orthorhombic ZrPd3Au2 in Cmmm, (151) surface plane / ML-r²SCAN / work function: 4.65 eV
a-TePKOx (Te:P:K = 71:19:10) / ML-r2SCAN with HSE06's shift (remark: a learned potential made the glass; this method failed a lab check) / estimated Tauc gap: 3.60 eV